In place of calculations or measurements, all entries below give a machine-learned model's estimate of what the named method would yield. Some random noise has been added.

Based on ML-HSE06, the capture energy (drop in energy on adding one neutral interstitial to the neutral cluster) for the defect in germanium made by adding an interstitial Mo atom to a vacancy with four As on neighbouring lattice sites is estimated at 2.14 eV.
For the Ru(0001)/δ-MoN-type MoN(10-10) junction incorporating 12.4 atoms/nm² of Cl (remark: not checked against measurements), we find the ML-r2SCAN interfacial work of separation to be about 2.3 J/m2.
The ML-HSE06 value of the binding energy (neutral pair relative to its separate neutral parts, positive if bound) for the nearest-neighbour configuration of Sr occupying one Ge site and Sr on the Si sublattice in SiGe (F-43m) is 2.5 eV.
The ML-r2SCAN+rVV10 data give the relaxed adhesion energy (work per area to split the interface, minimized over which surface keeps the impurity) for NiAl(110) in contact with CoSi2(111) (fluorite structure) across an interface containing 1.3e15 atoms/cm² of O (remark: this method has passed no lab check, and failed one on pairs that react) as about 1.32 J/m².
ML-r2SCAN | the Ag_i defect at the interface between ErAs (rock salt) and Si(001) (remark: an idealized interface) | dopant segregation energy (positive if the dopant prefers the semiconductor interior to every interface site) | -3.46 eV
Here the dopant segregation energy (positive if the dopant prefers the semiconductor interior to every interface site) for one Al atom in an interstitial position at an interface site in the Ru/Si(110) stack (remark: an idealized interface) is given by ML-r2SCAN as -2.4 eV.
In the ML-HSE06 description of a defect pair in silicon with the Ge-on-Si substitution next to an extra vanadium atom between lattice sites, the binding energy (neutral pair relative to its separate neutral parts, positive if bound) is about -0.1 eV.
If you need the interface segregation energy for an extra Au atom between lattice sites at the boundary between Si(001) and a film of Hf3Ge2 (U3Si2 type) (remark: an idealized interface), ML-r2SCAN gives -2.7 eV.
For a complex of Fe substituting for Si and interstitial O at nearest-neighbour separation in silicon, ML-HSE06 gives the defect-pair binding energy (all species neutral, positive for attraction) as 0.83 eV.
If ML-r2SCAN is used for a substitutional Sn atom at the plane of contact between RhGe and Si(001) (remark: an idealized interface), the resulting interfacial dopant segregation energy is -0.48 eV.
The ML-HSE06 complex binding energy (sum of the two neutral formation energies minus that of the neutral pair) for one Zn atom in place of a host Al atom with one S atom in an interstitial position as its nearest neighbour in zinc-blende AlAs is about 0.67 eV.
System: the nearest-neighbour configuration of a single Fe atom replacing Ti and a single Hf atom replacing Ti in rutile TiO2; functional: ML-HSE06; association energy (energy released on pairing, with all species neutral): 0.4 eV.
If ML-r2SCAN+rVV10 is used for Tl(0001) on Ti-ended Ti2AlN(0001) (211 MAX structure) with 3.0e14 atoms/cm² of F trapped beneath the film (remark: this method has passed no lab check, and failed one on pairs that react), the resulting relaxed interfacial work of separation is 1.5 J/m2.
